Q: What does ML-r2SCAN+rVV10 give for double-layer NiS (remark: this method failed a lab check)?
A: The work of separation is 0.45 J/m^2.

Q: What does ML-r2SCAN+rVV10 give for double-layer I₂RbSe₃ (remark: this method failed a lab check)?
A: The work of separation is 0.28 J/m^2.

Task: estimate the ML-r2SCAN+rVV10 result for double-layer Ca(OH)₂(H₂O) (remark: this method failed a lab check).
Answer: work of separation 0.58 J/m^2

Q: What does ML-r2SCAN+rVV10 give for double-layer Sb₂O₅ (remark: this method failed a lab check)?
A: The work of separation is 0.47 J/m^2.

Q: What does ML-r2SCAN+rVV10 give for double-layer Hf₅Te₂Se₄ (remark: this method failed a lab check)?
A: The work of separation is 0.42 J/m^2.

Task: estimate the ML-r2SCAN+rVV10 result for bilayer YSe3 (remark: this method failed a lab check).
Answer: work of separation 0.37 J/m^2

Q: What does ML-r2SCAN+rVV10 give for double-layer Pt(OH)₂ (remark: this method failed a lab check)?
A: The work of separation is 0.72 J/m^2.

Task: estimate the ML-r2SCAN+rVV10 result for bilayer SeP (remark: this method failed a lab check).
Answer: work of separation 0.26 J/m^2